Surrogate-model predictions

bixbyite yttrium oxide, C–Zn defect pair (Cᵢ–Zn(Y)); ML-predicted HSE06; binding energy (positive if they attract) (Zn_Y(-1) + C_i(-2) → Zn_Y–C_i(-3)): 0.17 eV
monoclinic zirconia (P2₁/c), N–In defect pair (N(O)–In(Zr)); surrogate HSE06; binding energy (positive if they attract) (between neutral defects): 1.95 eV
monoclinic ordered Hf₀.₅Zr₀.₅O₂ (Pc), K–Y defect pair (Kᵢ–Y(Hf)), ordered arrangement of the alloy atoms; ML-estimated HSE06; binding energy (positive if they attract) (Y_Hf(0) + K_i(+1) → Y_Hf–K_i(+1)): 0.13 eV
diamond cubic Si (Fd-3m), vacancy of Si next to interstitial Ni; ML-predicted HSE06 (remark: shallow levels aren't counted); transition level below conduction band (0/-1): 0.57 eV